crystal	space group	case	theory	remark	result
Y₄CuGe₈	P1̄, triclinic	-	ML-r2SCAN, from the Fermi surface	-	⟨ħω_p⟩ 3.30 eV
Rb₆MgS₄ (112̄0)	P6₃mc, hexagonal	-	ML-r2SCAN meta-GGA	-	ionization potential 2.63 eV
YAl7Ga4P8N4	P21	-	ML-GW (G0W0 from r2SCAN)	-	predicted band-gap energy 2.81 eV
FeGe₂ (312)	I4/mcm, tetragonal	-	ML-DFT (PBEsol)	-	E_vac − EF 4.51 eV
Sc3SiGe3Bi3S11	P21/c	at 300 K	ML-r2SCAN meta-GGA	-	lattice thermal conductivity without isotope scattering 1.73 W m⁻¹ K⁻¹
Ba₂ThS₈O₂₈	P2₁/c, monoclinic	-	ML-r2SCAN meta-GGA	-	hole effective mass 35 m₀
Fe₃Co₂Pt₄	C2/m, monoclinic	-	ML-r2SCAN meta-GGA	-	plasma frequency 5.15 eV
Ge₀.₀₃₁₂₅Si₀.₉₆₈₇₅–Ge₀.₂₅Si₀.₇₅ heterointerface grown on Si₀.₂₅Ge₀.₇₅(110)	-	-	ML-HSE06 + SOC	this method failed a lab check	ΔEc (Si₀.₇₅Ge₀.₂₅ relative to Si₀.₉₆₈₇₅Ge₀.₀₃₁₂₅) 0.14 eV
SrBeSnSe₄	Ama2, orthorhombic	-	ML-r2SCAN+rVV10	without LO-TO splitting	highest-frequency Γ mode without LO–TO splitting 476 cm⁻¹
cubic Rh(100)/orthorhombic PbCl₂(001), coincidence cell 2	-	-	ML-r2SCAN+rVV10	this method failed a lab check	work of separation per unit area 1.17 J/m2
amorphous B₂₅Co₂₁Fe₅₄	-	-	ML-r2SCAN meta-GGA	a learned potential made the glass; the modulus is about 15% above a fully relaxed glass's	elastic modulus 190 GPa
rhombohedral MgAl₂Se₄(0001) deposited on hexagonal LiO(0001)	-	-	ML-r2SCAN+rVV10 with HSE06 band edges	-	ΔEv (MgAl₂Se₄ relative to LiO) -0.57 eV